{"formula": "Ba₂NiZn", "sg": "P2/m, no. 10", "xc": "ML-DFT (r2SCAN)", "unscreened intraband plasma energy [eV]": 2.47}
{"formula": "Ba₂Ti₂Ga₃", "sg": "C2/m, no. 12", "xc": "ML-DFT (r2SCAN)", "unscreened intraband plasma energy [eV]": 2.01}